A fitted model's guesses:

ML-r2SCAN run on GeOSe in Cc, monoclinic finished: ρ_calc = 4.0 g/cm3